Machine-learned estimates follow: all values approximate what the named method would give, and none is a calculation or measurement. Some random noise has been added.

Estimated work of separation (relaxed, with the impurity staying on whichever surface gives the lower energy) for the Tl(0001)/Ti2N(110) (anti-rutile structure) junction incorporating 9.5e14 O atoms per square centimetre (remark: this method has passed no lab check, and failed one on pairs that react) (surrogate r2SCAN+rVV10): 0.62 J m-2.
The surrogate r2SCAN bulk-to-interface transfer energy (dopant energy at the best interface site minus that in the semiconductor) for the Cl interstitial sitting between the CaGe film and the Si(100) surface (remark: an idealized interface) is -5.2 eV.
For a system consisting of substitutional As on the Si site at the plane of contact between PdGa5 and Si(110) (remark: an idealized interface), the surrogate r2SCAN segregation energy (energy change on moving the dopant from inside the semiconductor to its most stable interface site) is -0.9 eV.
The interface segregation energy (lowest-energy interface site minus semiconductor bulk site) that surrogate r2SCAN assigns to Be on a host lattice site at the buried interface of NiP-covered Si(110) (remark: an idealized interface) is -2.2 eV.
The surrogate r2SCAN+rVV10 functional places the work of separation (relaxed, with the impurity staying on whichever surface gives the lower energy) for Sn(100) on ZrO2(210) (polar orthorhombic hafnia structure) with B at a coverage of 1/4 ML where the two meet (remark: this method failed a lab check: a work of adhesion's change between two substrates) at 0.8 J m-2.
Using surrogate HSE06, we find that the pair binding energy (isolated defects minus complex) for neutral defects for the Re<sub>Ge</sub>–Na<sub>Ge</sub> pair in α-germanium is 1.9 eV.
Method: surrogate HSE06; property: total complex binding energy (summed formation energies of the neutral constituents minus that of the neutral cluster); structure: the vacancy-dopant cluster SnSe3V in Si-I; value: 8.5 eV.
The E_bind for neutral pair from neutral constituents (energy released on pairing) that surrogate HSE06 assigns to a Sb_{Te}-Cu_{Cd} pair in cadmium telluride (CdTe) is 0.35 eV.
For a single Cr interstitial at the interface between TaC (rock salt) and Si(100) (remark: an idealized interface), we find the surrogate r2SCAN interface segregation energy (lowest-energy interface site minus semiconductor bulk site) to be -2.1 eV.
The predicted binding energy (positive if they attract) (between neutral defects) for the complex formed by fluorine substituting for selenium and ruthenium at an interstitial site in 2H-tungsten diselenide, using surrogate HSE06, is 0.85 eV.
The surrogate HSE06 prediction for the binding energy (positive if they attract) (between neutral defects) of Br_O-Ag_i in A-lanthanum sesquioxide is 0.4 eV.
